## La$_{3}$Co (space group Pnma, no. 62)
ML-r²SCAN results
absorptive part of the interband relative permittivity at 1 eV: 47.3

## NiPtGaAl (space group F-43m, no. 216)
ML-r²SCAN results
absorptive part of the interband relative permittivity at 1 eV: 6.4

## NdOs2Si2 (space group I4/mmm)
ML-r²SCAN results
absorptive part of the interband relative permittivity at 1 eV: 21.8

## CaMo3Sn2 (space group P6mm)
ML-r²SCAN results
absorptive part of the interband relative permittivity at 1 eV: 29.7